Machine-learning estimates for known or invented materials (not simulated directly):

ML-r2SCAN+U run on Cr1 La1 O6 Sn1 Sr1 [#7], 300 K finished: median free path (heat carriers) = 68 nm
ML-DFT-r2SCAN run on strontium zinc manganese hydride (SrZn₂MnH₈) [#164], 300 K finished: median free path (heat carriers) = 18 nm
ML-DFT-r2SCAN run on Ca2Zr3Ti2Mn6Se16 [P4122], at 300 K finished: median free path (heat carriers) = 34 nm
ML-DFT-r2SCAN run on N1 O1 Ta1 [#14], 300 K finished: median free path (heat carriers) = 78 nm